Machine-learning estimates for materials that may not exist (not first-principles results).

ML-r2SCAN+rVV10 predicts that a-P–Te–Se (4 at.% P, 40 at.% Te and 56 at.% Se) (remark: a learned potential made the glass) has an E of 15.7 GPa.
ML-r2SCAN+rVV10 predicts that a-PZnWOx (P:Zn:W = 85:10:5) (remark: a learned potential made the glass) has an E of 52.6 GPa.